Task: estimate the ML-r2SCAN meta-GGA result for rhombohedral Cr₂Pd₂N (R-3m).
Answer: bulk modulus 172 GPa

Task: estimate the ML-r2SCAN+rVV10 with HSE06 band edges result for Pnma GeS(100) on P3221 GeO2(10-10).
Answer: hole barrier from GeS into GeO₂ 3.31 eV